# Output of a DFT surrogate (not first-principles results)

ML-r2SCAN+rVV10 run on film of Cd(0001) on Mo2N(100) (anti-anatase structure) (remark: this method failed a lab check) finished: ideal work of separation (W_sep) = 1.88 J/m^2